hexagonal LuB (space group P6/mmm, hexagonal), (10-11) slab
functional: ML-RPBE
E_ads(N) from RPBE: -2.20 eV

Be9Zn3Co8Se12 (space group R-3), (02-21) surface
functional: ML-RPBE
E_ads(H) from RPBE: -0.27 eV

trigonal BiGeTe3 (space group P-31m, trigonal), (0001) slab
functional: ML-r2SCAN
adsorption energy E_ads of H at the r2SCAN level: 1.46 eV

orthorhombic CrHf4N3 (space group Pbcm, orthorhombic), (140) slab
functional: ML-RPBE
E_ads(H) from RPBE: -1.02 eV

hexagonal Sc3GaO (space group P6_3/mmc, hexagonal), (20-21) slab
functional: ML-RPBE
E_ads(N) from RPBE: -2.80 eV

MnCr3AsAu3 (space group P21/c), (100) surface
functional: ML-RPBE
*CO adsorption energy ΔE from RPBE: -0.60 eV

orthorhombic CaMg2Ru (space group Cmcm, orthorhombic), (010) slab
functional: ML-RPBE
*OH adsorption energy ΔE from RPBE: -1.63 eV

Nb2In3Co2MoIrRu3 (space group P-1), (20-1) surface
functional: ML-r2SCAN
CO adsorption energy using the regularized-restored SCAN (r²SCAN) functional: -2.26 eV